Estimates from a network trained on simulations for known or invented materials (not first-principles results).

crystal	space group	method	shear modulus of elasticity [GPa]
InAgBaP2	C2/m, no. 12	ML-r2SCAN+rVV10	25
Sm6Y12Mg7Si6C2	C2	ML-DFT (r2SCAN)	39
Al3RuHf2	P6_3/mmc, no. 194	ML-DFT (r2SCAN)	98
LaLi2NaAs2	R3m, no. 160	ML-DFT (r2SCAN)	34
Ru7Ag21Ga2LuY14	P4mm, no. 99	ML-DFT (r2SCAN)	35
TcNb15C16	Im-3m, no. 229	ML-DFT (r2SCAN)	206
ScNaO2	R-3m, no. 166	ML-r2SCAN+rVV10	81
Ir4RbSb12	Im-3, no. 204	ML-DFT (r2SCAN)	55
Zn4IrY5	P4/mmm, no. 123	ML-DFT (r2SCAN)	39
Al4Ag8Sr	I4/mmm, no. 139	ML-DFT (r2SCAN)	32
Ni40Co7Ti14Sc2S	Cm, no. 8	ML-DFT (r2SCAN)	88
W8Ru32Co21C3	Im-3m, no. 229	ML-DFT (r2SCAN)	144